Q: What does ML-r2SCAN give for Sc4OsAl (C2/c, No. 15)?
A: The minimum unscreened ħω_p over polarizations is 1.72 eV.

Q: What does ML-r2SCAN give for YCuSi (P6_3/mmc, No. 194)?
A: The width of the largest phonon bandgap is 60 1/cm.